Output of a DFT surrogate for possibly hypothetical materials (not calculations)

| formula | space group | functional | hole mass [mₑ] |
|---|---|---|---|
| Al6Hg2Ru2C3F18 | P63/mmc | ML-DFT (r2SCAN) | 14.0 |
| CuV(PO₄)₂ | No. 88 | ML-DFT (r2SCAN) | 8.0 |
| Sn16H11ClN2OS2 | P-1 | ML-r2SCAN+rVV10 | 0.98 |
| ZrO(SeO₃) | No. 62 | ML-DFT (r2SCAN) | 2.42 |
| Cs2BeTe2 | Ibam | ML-r2SCAN+rVV10 | 1.31 |
| CsKNpF₆ | No. 163 | ML-r2SCAN+U | 48 |
| C₁₄H₁₆MgN₁₀O₈ | No. 2 | ML-r2SCAN+rVV10 | 11.9 |
| Si4SnGe8Se20 | Immm | ML-r2SCAN+rVV10 | 1.53 |
| AuHfO₄ | No. 12 | ML-r2SCAN+rVV10 | 2.19 |
| Cu₂Mg₁₁O₁₃ | No. 12 | ML-DFT (r2SCAN) | 7.7 |
| MgHg₂Sb₁₄Se₁₇O₇ | No. 164 | ML-r2SCAN+rVV10 | 1.10 |
| Sr₃Ge₂As₄ | No. 15 | ML-r2SCAN+rVV10 | 0.73 |